Approximate values: calculated results with some random noise added.

With exchange and correlation described by approximate hybrid DFT (HSE06), the pairing energy (Fermi level at the host's own trapped hole's level, positive if bound) for Y on Ca's site next to Y on Ca's site in CaF2 (Fm-3m) is -0.9 eV.
We report the approximate hybrid DFT (HSE06) pairing energy (Ge_{Al}′′ + V_{O}^× -> (Ge_{Al}-V_{O})′′, positive if bound) for a Ge–vacancy defect pair (GeAl–VO) in alpha-Al2O3 (remark: Ge_Al–v_O can rearrange into a lower defect) as 2.70 eV.
Going by approximate hybrid DFT (HSE06), the pairing energy (E_F at midgap, positive if bound) for a Sc–F defect pair (Sc_{Hf}–F_{i}) in baddeleyite-type HfO2 (remark: Sc_Hf–F_i can rearrange into a lower defect; F_i can rearrange into a lower defect) should be about 0.23 eV.
The pairing energy (Ga_{Al}′′ + H_{i}′ -> (Ga_{Al}-H_{i})′′′, positive if bound) for a Ga–H defect pair (Ga_{Al}–H_{i}) in corundum (Al2O3) (remark: Ga_Al–H_i(-3) has rearranged away from the named sites; some electrons of Ga_Al–H_i(-3) may be the host's own; some electrons of Ga_Al(-2) may be the host's own), according to approximate DFT (r2SCAN), is about -0.42 eV.
